A fitted model's guesses for possibly hypothetical materials

formula; symmetry; case; functional; remark; result
KNbO₃/BaSn₀.₂₅Ge₀.₇₅O₃ heterostructure grown on BiInO₃(001); -; -; an ML model of a dielectric-dependent hybrid+SOC; this method failed a lab check; electron barrier from the first layer into the second -1.28 eV
amorphous Ge₀.₈₁Sc₀.₁₉O₁.₅₈₂N₀.₂₁₆; -; -; ML-r2SCAN; a learned potential made the glass; predicted gap with tail states 3.09 eV
Ta6ZnGa2Ir2; Cc; -; ML-r2SCAN; -; shear modulus 95 GPa
Ca3Fe2Ge4; C2/m; (001) surface; ML-r2SCAN; -; surface energy 0.85 J/m²